amorphous Al55Hf23La22 oxide / ML-r2SCAN (remark: a learned potential made the glass) / dielectric constant κ (static): 15
BaTa2O6 in C2/c, Ta vacancy, in the growth that favours it most / ML-r2SCAN with HSE06 band edges (remark: further charges may be stable) / defect formation energy at mid-gap: 5.0 eV